# Surrogate-model predictions for real and hypothetical materials

AuSbTe2 [R-3m], Sb migration by the vacancy mechanism, path: the easiest
functional: ML-r2SCAN on a learned potential's paths
migration barrier: 1.14 eV

Nb3Co3AlSnSb [Pnma], Co diffusing interstitially, ion charge: 2, path: the easiest
functional: ML-HSE06 on a learned potential's paths
migration barrier: 1.00 eV

MnIn(PO4)2 [P-1], migration of the O vacancy, ion charge: 2, path: the easiest
functional: ML-r2SCAN+U on a learned potential's paths
migration barrier: 0.85 eV

SrHfO3 [Amm2], migration of the Sr vacancy, ion charge: 2, path: the easiest
functional: ML-r2SCAN on a learned potential's paths
migration barrier: 3.35 eV